According to ML-DFT-r2SCAN, a neutral vacant Al site in Ti5Al2C3 MAX phase (Al-rich chemical potentials) has a formation energy of 3.01 eV. According to ML-DFT-r2SCAN, a neutral vacant Au site in orthorhombic ScAuP in Pnma, No. 62 (Au-rich chemical potentials) has a formation energy of 0.28 eV. According to ML-DFT-r2SCAN, a neutral vacant Se site in cubic Ca4P6N12Se in I-43m, No. 217 (Se-rich chemical potentials) has a formation energy of 4.62 eV. According to ML-DFT-r2SCAN, a neutral vacant O site in orthorhombic SrSbO2Br in Cmcm, No. 63 (O-rich chemical potentials) has a formation energy of 4.20 eV. According to ML-DFT-r2SCAN, a neutral Ti vacancy in Ti6Sn7O26 in P-421m (Ti-rich) has a formation energy of 15.32 eV. According to ML-DFT-r2SCAN, a neutral vacant O site in rhombohedral Ca3Hf3Te2O13 in R-3, No. 148 (O-rich chemical potentials) has a formation energy of 3.86 eV. According to ML-r2SCAN+rVV10, a neutral vacant Bi site in rhombohedral Bi2TeSe2 in R-3m, No. 166 (Bi-rich chemical potentials) has a formation energy of 2.74 eV. At the ML-DFT-r2SCAN level, a neutral vacant Ba site in tetragonal BaNaSF in P4/nmm, No. 129 (Ba-rich chemical potentials) shows a formation energy of 8.31 eV. According to ML-DFT-r2SCAN, a neutral Ga vacancy in HfCuGa in I4/mmm (Ga-rich) has a formation energy of 2.70 eV. According to ML-DFT-r2SCAN, a neutral O vacancy in Rb2Se2O7 in C2/c (O-rich) has a formation energy of 0.78 eV. According to ML-HSE06+D3, a neutral S vacancy in BiGaS3 in Ama2 (S-rich) has a formation energy of 2.12 eV. According to ML-DFT-r2SCAN, a neutral Tl vacancy in TlLaU2O8 in P4/nbm (Tl-rich) has a formation energy of 2.21 eV. At the ML-r2SCAN+rVV10 level, a neutral vacant S site in trigonal PdHfS2 in P3m1, No. 156 (S-rich chemical potentials) shows a formation energy of 2.54 eV. According to ML-DFT-r2SCAN, a neutral In vacancy in ScInO3 in Pnma (In-rich) has a formation energy of 8.24 eV. At the ML-DFT-r2SCAN level, a neutral vacant Ho site in orthorhombic HoMnCu4P3 in Pnma, No. 62 (Ho-rich chemical potentials) shows a formation energy of 3.69 eV. According to ML-r2SCAN+rVV10, a neutral vacant Se site in rhombohedral DyTlSe3 in R3m, No. 160 (Se-rich chemical potentials) has a formation energy of 1.12 eV.